Estimates from a network trained on simulations for known or invented materials (not first-principles results):

When P4/mmm Sr2Nb5O9(001) on I-42d MgSiAs2(110) is calculated with ML-r²SCAN+rVV10 with HSE06 band edges (remark: this method failed a lab check), the Ec − EF at the interface is 0.69 eV. We ran ML-r²SCAN+rVV10 with HSE06 band edges on an In(101) [I4/mmm] contact on SrS(100) [Fm-3m], coincidence cell 2 (remark: this method failed a lab check) and found that its Ec − EF at the interface is 1.07 eV. We ran ML-r²SCAN+rVV10 with HSE06 band edges on an YRh2(111) [Fd-3m] contact on Bi4Te3(01-15) [R-3m] (remark: this method failed a lab check) and found that its Ec − EF at the interface is 0.07 eV. When Fm-3m Au(110) on Cc BiGdO3(010) is calculated with ML-r²SCAN+rVV10 with HSE06 band edges (remark: this method failed a lab check; 4f levels left out), the Ec − EF at the interface is 1.59 eV. When R-3m SrSn2As2(0001) on I41/amd GdVO4(100) is calculated with ML-r²SCAN+rVV10 with HSE06 band edges (remark: this method failed a lab check; 4f levels left out), the Ec − EF at the interface is 0.30 eV. When an YH2(111) [Fm-3m] contact on AlN(10-10) [P63mc], coincidence cell 2 is calculated with ML-r²SCAN+rVV10 with HSE06 band edges (remark: this method failed a lab check), the Ec − EF at the interface is 2.17 eV. When Im-3m W(110) on P-3m1 MgI2(0001) is calculated with ML-r²SCAN+rVV10 with HSE06 band edges (remark: this method failed a lab check), the Ec − EF at the interface is 1.19 eV. We ran ML-r²SCAN+rVV10 with HSE06 band edges on a Cr(111) [Im-3m] contact on ZnRh2O4(111) [Fd-3m] (remark: this method failed a lab check) and found that its Ec − EF at the interface is 0.84 eV. When a Bi2Ir2O7(100) [Fd-3m] contact on Cu2ZnGeS4(001) [I-42m] is calculated with ML-r²SCAN+rVV10 with HSE06 band edges (remark: this method failed a lab check), the Ec − EF at the interface is 0.69 eV. We ran ML-r²SCAN+rVV10 with HSE06 band edges on a Nb4AlC3(0001) [P63/mmc] contact on PtO2(010) [Pnnm] (remark: this method failed a lab check) and found that its Ec − EF at the interface is 1.00 eV. We ran ML-r²SCAN+rVV10 with HSE06 band edges on a V3B4(001) [Immm] contact on K3Sb(0001) [P63/mmc] (remark: this method failed a lab check) and found that its Ec − EF at the interface is -0.44 eV. We ran ML-r²SCAN+rVV10 with HSE06 band edges on a CoSi2(111) [Fm-3m] contact on As2Se3(010) [P21/c], coincidence cell 2 (remark: this method failed a lab check) and found that its Ec − EF at the interface is 1.14 eV. When Fm-3m Co2MnSi(110) on Cmce BaSiN2(010) is calculated with ML-r²SCAN+rVV10 with HSE06 band edges (remark: this method failed a lab check), the Ec − EF at the interface is 3.74 eV. We ran ML-r²SCAN+rVV10 with HSE06 band edges on R-3m Ti8C5(0001) on P-6m2 InSe(0001) (remark: this method failed a lab check) and found that its Ec − EF at the interface is 0.57 eV. When P42/mnm IrO2(100) on C2/c Y2SiO5(20-1) is calculated with ML-r²SCAN+rVV10 with HSE06 band edges (remark: this method failed a lab check), the Ec − EF at the interface is 4.05 eV. When an YAg(100) [Pm-3m] contact on As2O5(110) [P212121] is calculated with ML-r²SCAN+rVV10 with HSE06 band edges (remark: this method failed a lab check), the Ec − EF at the interface is 0.08 eV. When a NbSb2(20-1) [C2/m] contact on Bi2Te2Se(0001) [R-3m] is calculated with ML-r²SCAN+rVV10 with HSE06 band edges (remark: this method failed a lab check), the Ec − EF at the interface is -0.47 eV. We ran ML-r²SCAN+rVV10 with HSE06 band edges on a TiRe(111) [Pm-3m] contact on NaN3(01-12) [R-3m] (remark: this method failed a lab check) and found that its Ec − EF at the interface is 2.19 eV. We ran ML-r²SCAN+rVV10 with HSE06 band edges on a HoTe(100) [Fm-3m] contact on GdVO4(100) [I41/amd] (remark: this method failed a lab check; 4f levels left out) and found that its Ec − EF at the interface is 0.35 eV. We ran ML-r²SCAN+rVV10 with HSE06 band edges on a TiAl3(112) [I4/mmm] contact on InF3(0001) [R-3c] (remark: this method failed a lab check) and found that its Ec − EF at the interface is 0.36 eV. We ran ML-r²SCAN+rVV10 with HSE06 band edges on an Au(111) [Fm-3m] contact on CaF2(111) [Fm-3m], coincidence cell 2 (remark: this method failed a lab check) and found that its Ec − EF at the interface is 4.57 eV. We ran ML-r²SCAN+rVV10 with HSE06 band edges on Im-3m Nb(110) on Fm-3m PbSe(100) (remark: this method failed a lab check) and found that its Ec − EF at the interface is -0.05 eV. We ran ML-r²SCAN+rVV10 with HSE06 band edges on P63/mmc Zr(10-10) on R-3m BaSiF6(11-20) (remark: this method failed a lab check) and found that its Ec − EF at the interface is 2.82 eV. We ran ML-r²SCAN+rVV10 with HSE06 band edges on a Zr5Te6(10-10) [P-3m1] contact on KLaTe2(0001) [R-3m] (remark: this method failed a lab check) and found that its Ec − EF at the interface is 1.97 eV.